Estimated by a model fitted to DFT

Formula & Symmetry & System & Method & Result \\
\hline
bixbyite diindium trioxide & Ia$\bar{3}$ & phosphorus-manganese pair ($\mathrm{P_{In}}$–$\mathrm{Mn_{i}}$) & ML-estimated hybrid DFT (HSE06) & association energy for ($\mathrm{P_{In}}$–$\mathrm{Mn_{i}}$)[+1] formed from $\mathrm{P_{In}}$[+1] + $\mathrm{Mn_{i}}$[0] (isolated defects minus complex) 1.56 eV \\
α-Al2O3 & R-3c & Ge on Al's site next to P on O's site & ML-estimated hybrid DFT (HSE06) & association energy for ($\mathrm{Ge_{Al}}$–$\mathrm{P_{O}}$)[+6] formed from $\mathrm{Ge_{Al}}$[+1] + $\mathrm{P_{O}}$[+5] (isolated defects minus complex) -1.7 eV \\
zinc blende indium monophosphide & - & lithium-magnesium pair ($\mathrm{Li_{In}}$–$\mathrm{Mg_{In}}$) & ML-predicted hybrid DFT (HSE06) & association energy for Fermi energy at the valence band edge (isolated defects minus complex) 0.36 eV \\
2H-moly disulfide & - & oxygen-iron pair ($\mathrm{O_{S}}$–$\mathrm{Fe_{i}}$) & estimated hybrid DFT (HSE06) & association energy for ($\mathrm{O_{S}}$–$\mathrm{Fe_{i}}$)[0] formed from $\mathrm{O_{S}}$[0] + $\mathrm{Fe_{i}}$[0] (isolated defects minus complex) 0.17 eV \\
2H-aluminium nitride & - & sulfur-tellurium pair ($\mathrm{S_{N}}$–$\mathrm{Te_{N}}$) & surrogate hybrid DFT (HSE06) & association energy for neutral pair from neutral constituents (isolated defects minus complex) 0.51 eV \\
rutile tin(IV) oxide & P4$_2$/mnm & calcium-chlorine pair ($\mathrm{Ca_{Sn}}$–$\mathrm{Cl_{O}}$) & estimated hybrid DFT (HSE06) & association energy for ($\mathrm{Ca_{Sn}}$–$\mathrm{Cl_{O}}$)[0] formed from $\mathrm{Ca_{Sn}}$[−1] + $\mathrm{Cl_{O}}$[+1] (isolated defects minus complex) 1.41 eV \\
alpha-gallium mononitride & - & strontium-manganese pair ($\mathrm{Sr_{Ga}}$–$\mathrm{Mn_{i}}$) & ML-estimated hybrid DFT (HSE06) & association energy for neutral pair from neutral constituents (isolated defects minus complex) 2.55 eV \\
diamond cubic elemental silicon & Fd$\bar{3}$m & arsenic-tantalum pair ($\mathrm{As_{Si}}$–$\mathrm{Ta_{Si}}$) & ML-estimated hybrid DFT (HSE06) & association energy for ($\mathrm{As_{Si}}$–$\mathrm{Ta_{Si}}$)[0] formed from $\mathrm{As_{Si}}$[+1] + $\mathrm{Ta_{Si}}$[0] + e⁻ (isolated defects minus complex) 0.61 eV \\
ferroelectric orthorhombic hafnium(IV) oxide & - & iodine-strontium pair ($\mathrm{I_{O}}$–$\mathrm{Sr_{Hf}}$) & ML-estimated hybrid DFT (HSE06) & association energy for ($\mathrm{I_{O}}$–$\mathrm{Sr_{Hf}}$)[+3] formed from $\mathrm{I_{O}}$[+3] + $\mathrm{Sr_{Hf}}$[0] (isolated defects minus complex) 1.88 eV \\
HfZrO4 & Pc & Be on Zr's site next to Ga on Zr's site, an ordered alloy & ML-estimated hybrid DFT (HSE06) & association energy for ($\mathrm{Be_{Zr}}$–$\mathrm{Ga_{Zr}}$)[+1] formed from $\mathrm{Be_{Zr}}$[+1] + $\mathrm{Ga_{Zr}}$[0] (isolated defects minus complex) 1.21 eV \\
cubic gallium monoarsenide & - & calcium-tantalum pair ($\mathrm{Ca_{Ga}}$–$\mathrm{Ta_{Ga}}$) & ML-estimated hybrid DFT (HSE06) & association energy for neutral pair from neutral constituents (isolated defects minus complex) 1.32 eV \\
wurtzite ZnO & P63mc & Mg on Zn's site next to interstitial Co & ML-hybrid DFT (HSE06) & association energy for Fermi energy at the valence band edge (isolated defects minus complex) -0.06 eV \\
B1 magnesium monoxide & - & sulfur-tellurium pair ($\mathrm{S_{O}}$–$\mathrm{Te_{O}}$) & ML-predicted hybrid DFT (HSE06) & association energy for ($\mathrm{S_{O}}$–$\mathrm{Te_{O}}$)[+2] formed from $\mathrm{S_{O}}$[0] + $\mathrm{Te_{O}}$[+2] (isolated defects minus complex) 1.03 eV \\
zinc blende SiGe & - & boron-potassium pair ($\mathrm{B_{Ge}}$–$\mathrm{K_{i}}$), chemically ordered alloy & ML-predicted hybrid DFT (HSE06) & association energy for ($\mathrm{B_{Ge}}$–$\mathrm{K_{i}}$)[0] formed from $\mathrm{B_{Ge}}$[−1] + $\mathrm{K_{i}}$[+1] (isolated defects minus complex) 0.32 eV \\
cubic BAs & F-43m & interstitial Be next to interstitial Li & ML-estimated hybrid DFT (HSE06) & association energy for neutral pair from neutral constituents (isolated defects minus complex) 0.32 eV \\
h-boron nitride & P6$_3$/mmc & nitrogen-chlorine pair ($\mathrm{N_{B}}$–$\mathrm{Cl_{i}}$) & surrogate hybrid DFT (HSE06) & association energy for neutral pair from neutral constituents (isolated defects minus complex) 3 eV \\
indium gallium zinc oxide (InGaZnO$_4$) & P2/m & phosphorus-scandium pair ($\mathrm{P_{In}}$–$\mathrm{Sc_{In}}$), chemically ordered alloy & surrogate hybrid DFT (HSE06) & association energy for ($\mathrm{P_{In}}$–$\mathrm{Sc_{In}}$)[+2] formed from $\mathrm{P_{In}}$[+2] + $\mathrm{Sc_{In}}$[0] (isolated defects minus complex) 0.21 eV \\
4H-carborundum & P6$_3$mc & aluminum-copper pair ($\mathrm{Al_{C}}$–$\mathrm{Cu_{i}}$) & ML-hybrid DFT (HSE06) & association energy for ($\mathrm{Al_{C}}$–$\mathrm{Cu_{i}}$)[+1] formed from $\mathrm{Al_{C}}$[0] + $\mathrm{Cu_{i}}$[+1] (isolated defects minus complex) 0.75 eV \\
cubic diamond (carbon) & - & fluorine-magnesium pair ($\mathrm{F_{C}}$–$\mathrm{Mg_{C}}$) & ML-estimated hybrid DFT (HSE06) & association energy for ($\mathrm{F_{C}}$–$\mathrm{Mg_{C}}$)[−3] formed from $\mathrm{F_{C}}$[−1] + $\mathrm{Mg_{C}}$[−2] (isolated defects minus complex) 3.78 eV \\
α-quartz SiO2 & P3221 & Cd on Si's site next to F on O's site & ML-hybrid DFT (HSE06) & association energy for ($\mathrm{Cd_{Si}}$–$\mathrm{F_{O}}$)[0] formed from $\mathrm{Cd_{Si}}$[−1] + $\mathrm{F_{O}}$[+1] (isolated defects minus complex) 2.85 eV \\
α-quartz germanium(IV) oxide & P3$_1$21 & potassium-selenium pair ($\mathrm{K_{Ge}}$–$\mathrm{Se_{O}}$) & ML-hybrid DFT (HSE06) & association energy for ($\mathrm{K_{Ge}}$–$\mathrm{Se_{O}}$)[+1] formed from $\mathrm{K_{Ge}}$[+1] + $\mathrm{Se_{O}}$[0] (isolated defects minus complex) 4.29 eV \\
wurtzite BeO & P63mc & Si on O's site next to a vacancy of Be & surrogate hybrid DFT (HSE06) & association energy for Fermi energy at the valence band edge (isolated defects minus complex) 3.18 eV \\
m-zirconium(IV) oxide & - & sulfur-yttrium pair ($\mathrm{S_{O}}$–$\mathrm{Y_{Zr}}$) & surrogate hybrid DFT (HSE06) & association energy for ($\mathrm{S_{O}}$–$\mathrm{Y_{Zr}}$)[+3] formed from $\mathrm{S_{O}}$[+4] + $\mathrm{Y_{Zr}}$[−1] (isolated defects minus complex) 1.07 eV \\
zinc blende gallium(III) antimonide & F$\bar{4}$3m & aluminum-silicon pair ($\mathrm{Al_{Ga}}$–$\mathrm{Si_{Sb}}$) & surrogate hybrid DFT (HSE06) & association energy for Fermi energy at the valence band edge (isolated defects minus complex) 0.01 eV \\